Estimated by a model fitted to DFT

| Crystal | Space group | System | Theory | Remark | Result |
|---|---|---|---|---|---|
| wurtzite AlN | - | Sb on Al's site next to interstitial Co | ML-predicted HSE06 | shallow levels aren't counted | ε(+3/+1) above the valence band maximum 2.69 eV |
| sapphire (Al2O3) | - | Mn_Al substitution paired with N at an O site | estimated HSE06 | shallow levels aren't counted | 0/-1 ionization level above the VBM 3.2 eV |
| α-quartz SiO2 | P3221 | complex of Sr substituting for Si and the N_i defect at nearest-neighbour separation | ML-estimated HSE06 | shallow levels aren't counted | transition level above valence band (-1/-2) 5.5 eV |
| tetragonal SrTiO3 | I4/mcm | nearest-neighbour pair of Be occupying one Ti site and K at an interstitial site | ML-predicted HSE06 | shallow levels aren't counted | energy of the +1/-1 transition above the valence band top 0.83 eV |
| zinc-blende InP | - | Hf on In's site next to Nb on In's site | estimated HSE06 | shallow levels aren't counted | transition level above valence band (+3/+2) 0.45 eV |
| 4H-SiC | - | Cu_i-N_i complex | ML-HSE06 | shallow levels aren't counted | transition level above valence band (+1/0) 1.13 eV |
| HfO2 | Pca21 | K substituting for Hf paired with a single F atom replacing O at nearest-neighbour distance | estimated HSE06 | shallow levels aren't counted | E(+2/+1) − E_VBM 0.75 eV |
| wurtzite GaN | P63mc | Re substituting for Ga paired with Ca on the Ga sublattice at nearest-neighbour distance | ML-estimated HSE06 | shallow levels aren't counted | transition level above valence band (0/-1) 2.98 eV |
| 2H-WSe2 | - | Fe_W substitution beside C on the Se site | ML-HSE06 | shallow levels aren't counted | transition level above valence band (0/-1) 0.62 eV |
| ZnTe | F-43m | 1NN complex of Hf substituting for Zn with Be on the Zn sublattice | estimated HSE06 | shallow levels aren't counted | +2/0 level, VBM-referenced 1.44 eV |
| β-Ga2O3 | - | Cl_O substitution next to a lithium atom occupying a gallium site | surrogate HSE06 | shallow levels aren't counted | thermodynamic +1/0 level above the valence band 1.15 eV |
| anatase TiO2 | - | Cu on Ti's site next to Mg on Ti's site | surrogate HSE06 | shallow levels aren't counted | transition level above valence band (-3/-4) 2.05 eV |
| zircon-type ZrSiO4 | - | nearest-neighbour pair of substitutional Ag on the Si site and Sb occupying one Si site | surrogate HSE06 | shallow levels aren't counted | E(0/-1) − E_VBM 1.96 eV |
| diamond | - | antimony replacing a carbon atom paired with silicon in place of one carbon atom | estimated HSE06 | shallow levels aren't counted | position of the +1/-1 level above the VBM 5.03 eV |
| wurtzite ZnO | - | first-neighbour pair formed by Zn at an interstitial site and Ga substituting for Zn | estimated HSE06 | shallow levels aren't counted | ε(+3/+1) above the valence band maximum 2.27 eV |
| Si-I | - | complex formed by a vanadium interstitial defect and a hydrogen interstitial defect | ML-predicted HSE06 | shallow levels aren't counted | (+1/0) level relative to the valence band maximum 0.65 eV |
| bixbyite In2O3 | - | single C interstitial as a nearest neighbour of a vacancy on the In sublattice | surrogate HSE06 | shallow levels aren't counted | transition level for +3/+2 relative to the VBM 1.12 eV |
| Ge-I | - | Na_Ge-O_i complex | ML-estimated HSE06 | shallow levels aren't counted | thermodynamic charge transition level (+1/-1) from the valence band 0.11 eV |
| HfZrO4 | Pc | vacant Zr site with the La-on-Zr substitution as its nearest neighbour, an ordered alloy | ML-estimated HSE06 | shallow levels aren't counted | -3/-5 level, VBM-referenced 2.26 eV |
| bixbyite Y2O3 | - | nearest-neighbor pair of an extra, interstitial H atom and Sb on the Y site | estimated HSE06 | shallow levels aren't counted | position of the -1/-3 level above the VBM 5.04 eV |
| 2H-WS2 | - | first-neighbour pair formed by the Mg-on-W substitution and interstitial Li | ML-predicted HSE06 | shallow levels aren't counted | -1/-2 ionization level above the VBM 0.62 eV |
| Si2N2O | Cmc21 | Te at a site normally held by N and Hf substituting for Si on neighbouring sites | ML-estimated HSE06 | shallow levels aren't counted | thermodynamic -1/-3 level above the valence band 6.35 eV |
| hexagonal La2O3 | - | Li atom at an interstitial site beside substitutional Sc on the La sublattice | estimated HSE06 | shallow levels aren't counted | thermodynamic +1/0 level above the valence band 4.9 eV |
| hafnon, HfSiO4 | - | first-neighbour pair formed by F on the O sublattice and C occupying one O site | estimated HSE06 | shallow levels aren't counted | +3/+1 level, VBM-referenced 2.42 eV |
| bulk hexagonal BN | - | B_N-Sc_B pair | surrogate HSE06 | shallow levels aren't counted | +2/+1 thermodynamic level (from VBM) 1.22 eV |
| rutile SnO2 | - | Zn_Sn substitutional defect as a nearest neighbour of Sc on the Sn sublattice | surrogate HSE06 | shallow levels aren't counted | transition level for -2/-3 relative to the VBM 2.14 eV |
| rock-salt MgO | - | Hf on the Mg sublattice in the first coordination shell of Sr on the Mg sublattice | ML-HSE06 | shallow levels aren't counted | +2/+1 ionization level above the VBM 5.21 eV |
| zinc-blende GaSb | - | Ga on Sb's site next to interstitial Cr | surrogate HSE06 | shallow levels aren't counted | 0/-1 charge-state transition energy above the VBM 0.58 eV |
| zinc-blende AlAs | - | complex of a vacant arsenic site and an extra, interstitial lithium atom | ML-estimated HSE06 | shallow levels aren't counted | transition level above valence band (+2/0) 0.9 eV |
| zinc-blende SiGe | - | nearest-neighbor pair of O replacing a Si atom and Bi substituting for Ge, an ordered alloy | ML-HSE06 | shallow levels aren't counted | location of ε(+1/-1) above the valence band edge 0.7 eV |
| CuAu-I ordered InGaAs2 | - | interstitial C beside a Mg atom occupying an In site, an ordered alloy | estimated HSE06 | shallow levels aren't counted | +1/-1 thermodynamic level (from VBM) 0.57 eV |
| monoclinic ZrO2 | P21/c | Mn substituting for Zr and Cl at a site normally held by O side by side | ML-HSE06 | shallow levels aren't counted | E(+2/+1) − E_VBM 0.79 eV |